A fitted model's guesses for real and hypothetical materials

We ran ML-r²SCAN on RuSb on InAlAs2(001) and found that its interface energy is 0.8 J/m².
We ran ML-r²SCAN on the AlN(0001̄)/YGa interface and found that its interface energy is 1.6 J/m².
When the AlN(0001̄)/Ti₂AlN interface is calculated with ML-r²SCAN, the interface energy is -0.3 J/m².
We ran ML-r²SCAN on Li on CdSe(0001) and found that its interface energy is -4.0 J/m².
When the 6H-SiC(0001)/HfSi₂ interface is calculated with ML-r²SCAN, the interface energy is 1.7 J/m².
When the AlAs(001)/PdSi interface is calculated with ML-r²SCAN, the interface energy is 0.8 J/m².
We ran ML-r²SCAN on the CdTe(001)/HfGe₂ interface and found that its interface energy is 0.3 J/m².
We ran ML-r²SCAN on the Si(001)/LaPb₃ interface and found that its interface energy is 0.6 J/m².
When the AlN(0001̄)/YC₂ interface is calculated with ML-r²SCAN, the interface energy is 1.6 J/m².
When the BP(110)/Pt₃Pb interface is calculated with ML-r²SCAN, the interface energy is 0.3 J/m².
We ran ML-r²SCAN on the 6H-SiC(0001)/VP interface and found that its interface energy is 1.7 J/m².
When the GaAs(110)/Sc₃CoC₄ interface is calculated with ML-r²SCAN, the interface energy is -0.1 J/m².
We ran ML-r²SCAN on the ZnTe(110)/Ni₃B interface and found that its interface energy is 1.3 J/m².
When the GaAs(001)/LaTe interface is calculated with ML-r²SCAN, the interface energy is 0.1 J/m².
When the β-Ga₂O₃(001)/Cr interface is calculated with ML-r²SCAN, the interface energy is 1.8 J/m².
When the β-Ga₂O₃(001)/W₅Si₃ interface is calculated with ML-r²SCAN, the interface energy is 1.5 J/m².
We ran ML-r²SCAN on the InAlP₂(110)/PtGe interface and found that its interface energy is 0.6 J/m².
We ran ML-r²SCAN on the H-terminated diamond(111)/ScCo interface and found that its interface energy is 0.6 J/m².
We ran ML-r²SCAN on the InAlP₂(110)/Nb₃Au₂ interface and found that its interface energy is 0.4 J/m².
When the CdSe(0001̄)/HfIr₃ interface is calculated with ML-r²SCAN, the interface energy is 0.7 J/m².
We ran ML-r²SCAN on the SiGe(001)/GdB₂ interface and found that its interface energy is 0.6 J/m².
When Ta2Ni on GaSb(110) is calculated with ML-r²SCAN, the interface energy is 0.8 J/m².
We ran ML-r²SCAN on the c-BN(001)/V₃Rh interface and found that its interface energy is 3.5 J/m².
We ran ML-r²SCAN on V3Sb on AlN(000-1) and found that its interface energy is 2.3 J/m².
When the H-terminated diamond(001)/YSi interface is calculated with ML-r²SCAN, the interface energy is 1.4 J/m².
We ran ML-r²SCAN on the GaAs(110)/TaPd₂ interface and found that its interface energy is 0.7 J/m².
When the Ga₂AsP(001)/TaNi₂Ga interface is calculated with ML-r²SCAN, the interface energy is 0.9 J/m².
We ran ML-r²SCAN on PdGe on β-Ga2O3(100) and found that its interface energy is 1.7 J/m².
We ran ML-r²SCAN on the F-terminated diamond(110)/AuGa interface and found that its interface energy is -4.1 J/m².
We ran ML-r²SCAN on MoB on O-terminated diamond(001) and found that its interface energy is -0.9 J/m².
We ran ML-r²SCAN on PtZn on AlSb(001) and found that its interface energy is 0.1 J/m².
When HfCo2 on CdS(0001) is calculated with ML-r²SCAN, the interface energy is -0.1 J/m².